Rh(111) on B-ended HfB2(0001) (aluminium diboride structure) by ML-r²SCAN+rVV10 → spacing 1.90 Å
RbCoH₂AsO₄F₃ (space group C2/c) by ML-r²SCAN → vibrational free energy (298 K) 71 meV/atom
Ca₂TiO₄ (space group I4̄2d), Al substitutional on Ti by ML-r²SCAN, against HSE06's band edges → defect's deepest level, from the nearer band edge 1.77 eV
Ba₃Al₄Sn₄ (space group Immm) by ML-r²SCAN → least unscreened plasma energy over polarisations 1.71 eV
Cr₄VO₁₂ (space group P1) by ML-r²SCAN+U → elastic constant (C44) 29.4 GPa
Ca₂OsH₆ (space group Fm3̄m) by ML-r²SCAN shifted to the HSE06 gap → predicted onset above band gap 0.440 eV
C49-type titanium disilicide (001)/CuAu (101) interface by ML-r²SCAN+rVV10 → spacing 1.90 Å
N24H42Y2Se2Pd (space group P-1) by ML-r²SCAN+rVV10 shifted to the HSE06 gap → refractive index at long wavelengths 1.77